ML estimates for real and hypothetical materials:

La12O27Pt2Sr21 (space group P1, #1) was studied in ML-r2SCAN, where its cohesive energy equals 5.54 eV atom⁻¹.
Within ML-r2SCAN, HfN12Os6Ti2 (space group Pnnm, #58) is found to have a cohesive energy of 6.24 eV atom⁻¹.
La2VSi (space group P21/m) was studied in ML-r2SCAN, where its cohesive energy equals 4.63 eV atom⁻¹.
Sc2SbAlC2 (space group P63/mmc) was studied in ML-r2SCAN, where its cohesive energy equals 5.53 eV atom⁻¹.
Within ML-r2SCAN, AlCo7Pd40 (space group P-1) is found to have a cohesive energy of 4.27 eV atom⁻¹.
CaCo2Hf3Li2N6 (space group Ibam, #72) was studied in ML-r2SCAN, where its cohesive energy equals 5.73 eV atom⁻¹.
Within ML-r2SCAN, Au5La2Si3 (space group Ibam, #72) is found to have a cohesive energy of 4.60 eV atom⁻¹.
Ca2H6Rh (space group Fm-3m, #225) was studied in ML-r2SCAN, where its cohesive energy equals 3.27 eV atom⁻¹.